Predictions of a model fitted to DFT for known or invented materials (not simulated directly)

| compound | space group | functional | dielectric loss factor ε″ at 633 nm wavelength |
|---|---|---|---|
| Al2BiTe | P-6m2 | ML-r2SCAN | 7.9 |